A fitted model's guesses.

Q: What does ML-r2SCAN+rVV10 give for Ga4SnAs2Se (space group I-42m)?
A: The hole effective mass mh* is 0.4 m₀.

Task: estimate the ML-HSE06 with spin-orbit coupling result for monoclinic ordered Bi2Te2.5S0.5 (space group No. 8).
Answer: estimated electronic band gap 0.2 eV

Q: What does ML-r2SCAN+rVV10 give for Mg(0001) on Nb2C(01−11) (anti-CdI2 structure) (remark: this method failed a lab check)?
A: The separation work is 2.3 J/m².

Task: estimate the ML-HSE06 result for rhombohedral O3Tm2 (space group No. 167).
Answer: ε_inf 3.7